Machine-learning estimates, not calculations

P63/mmc Zr(10-11) on Fm-3m Au(100) was studied in ML-estimated r2SCAN+rVV10, where its work per unit area to separate the interface into two free surfaces equals 3.94 J/m^2.

Within ML-estimated r2SCAN+rVV10, orthorhombic PtSi(101) on top of cubic KBr(110) (remark: this method failed a lab check: work of separation) is found to have a work per unit area to separate the interface into two free surfaces of 0.47 J/m^2.

rutile IrO2(100) on top of tetragonal Sn(100) was studied in ML-estimated r2SCAN+rVV10, where its work per unit area to separate the interface into two free surfaces equals 2.18 J/m^2.

Within ML-estimated r2SCAN+rVV10, tetragonal SrTiN2(001) on top of orthorhombic antiperovskite Ba3GeO(010) is found to have a work per unit area to separate the interface into two free surfaces of 0.65 J/m^2.

cubic TmMg(100) on top of hexagonal Ti2AlC(0001) was studied in ML-estimated r2SCAN+rVV10, where its work per unit area to separate the interface into two free surfaces equals 2.97 J/m^2.

Within ML-estimated r2SCAN+rVV10, I41/amd YSi2(101) on P42/mmc PtS(101) (remark: this method failed a lab check: work of separation) is found to have a work per unit area to separate the interface into two free surfaces of 2.14 J/m^2.

Within ML-estimated r2SCAN+rVV10, tetragonal Hf5Te4(100) on top of cubic PbTe(110) (remark: this method failed a lab check: work of separation) is found to have a work per unit area to separate the interface into two free surfaces of 0.41 J/m^2.

cubic BaSnO3(110) on top of spinel Co3O4(110) was studied in ML-estimated r2SCAN+rVV10, where its work per unit area to separate the interface into two free surfaces equals 2.61 J/m^2.

Within ML-estimated r2SCAN+rVV10, tetragonal InGaAs2(112) [zincblende (110)] on top of cubic CsPbF3(110) is found to have a work per unit area to separate the interface into two free surfaces of 0.57 J/m^2.

Within ML-estimated r2SCAN+rVV10, perovskite GdGaO3(001) on top of chalcopyrite AgAlTe2(110) is found to have a work per unit area to separate the interface into two free surfaces of 0.75 J/m^2.

rhombohedral Ca2PI(10-14) on top of monoclinic Li3TaO4(001) was studied in ML-estimated r2SCAN+rVV10, where its work per unit area to separate the interface into two free surfaces equals 0.86 J/m^2.

cubic LaSn3(111) on top of A15 Nb3Te(111) was studied in ML-estimated r2SCAN+rVV10, where its work per unit area to separate the interface into two free surfaces equals 2.56 J/m^2.

TiSi2(010) [Fddd] on top of zinc-blende ZnTe(111)A was studied in ML-estimated r2SCAN+rVV10 (remark: this method failed a lab check: work of separation), where its work per unit area to separate the interface into two free surfaces equals 1.04 J/m^2.

cubic V3Si(100) on top of cubic SrPd2(111) was studied in ML-estimated r2SCAN+rVV10, where its work per unit area to separate the interface into two free surfaces equals 2.65 J/m^2.

cubic IrP3(100) on top of tetragonal Rb2HgO2(001) was studied in ML-estimated r2SCAN+rVV10, where its work per unit area to separate the interface into two free surfaces equals 0.29 J/m^2.

P63/mmc Zr(0001) on C2/m SrBi2O4(100) was studied in ML-estimated r2SCAN+rVV10 (remark: this method failed a lab check: work of separation), where its work per unit area to separate the interface into two free surfaces equals 2.17 J/m^2.

α-Po(100) on top of fcc Au(111) was studied in ML-estimated r2SCAN+rVV10, where its work per unit area to separate the interface into two free surfaces equals 1.14 J/m^2.

α-Pt2Si(101) on top of fcc Th(100) was studied in ML-estimated r2SCAN+rVV10, where its work per unit area to separate the interface into two free surfaces equals 3.7 J/m^2.

Within ML-estimated r2SCAN+rVV10, trigonal Sc2C(0001) on top of hcp Lu(10-11) is found to have a work per unit area to separate the interface into two free surfaces of 2.35 J/m^2.

rhombohedral Ti2O3(0001) on top of cubic Li3Sb(111) was studied in ML-estimated r2SCAN+rVV10 (remark: this method failed a lab check: work of separation), where its work per unit area to separate the interface into two free surfaces equals 0.81 J/m^2.

Within ML-estimated r2SCAN+rVV10, L10 NbIr(100) on top of cubic ScS(100) is found to have a work per unit area to separate the interface into two free surfaces of 2.9 J/m^2.

Within ML-estimated r2SCAN+rVV10, β-Mo2N(101) on top of tetragonal HgCdTe2(100) [zincblende (110)] (remark: this method failed a lab check: work of separation) is found to have a work per unit area to separate the interface into two free surfaces of 2.19 J/m^2.

Within ML-estimated r2SCAN+rVV10, cubic NdSe(100) on top of rhombohedral SrSn2As2(0001) is found to have a work per unit area to separate the interface into two free surfaces of 0.66 J/m^2.

Within ML-estimated r2SCAN+rVV10, orthorhombic PtSi(011) on top of fergusonite GdNbO4(010) (remark: this method failed a lab check: work of separation) is found to have a work per unit area to separate the interface into two free surfaces of 1.07 J/m^2.